Estimates, from a fitted model

For each compound: ML-estimated mean atomic volume [Å³]; ML-estimated enthalpy of formation [eV/atom]; ML-estimated Debye θ [kelvins]; ML-estimated Young modulus [gigapascals]
Ba2Cu2O13P2Pb2 = 13.8 -2.06 310 96
Dy2MnGe2 (dysprosium manganese germanide) = 21 -0.79 300 140
Ca2CuMoO6 (calcium copper molybdenum oxide) = 11.9 -2.42 450 145
K4NaCoO4 (potassium sodium cobalt oxide) = 18.8 -1.47 280 38.4
NaPrSe2O8 = 13.7 -1.77 350 75
LiYAg2P2 = 17.7 -0.74 320 118
Ge6N9Sm (No. 63) = 12.9 -0.40 530 212
Cmcm FePr = 23 0.01 190 49.4